Estimates, from a fitted model

Each compound, then its ML-estimated formation enthalpy [eV/atom]
Cs2KPaCl6 (Fm-3m, #225) = -2.29
Th5Ge3 = -0.77
PuSeO = -2.65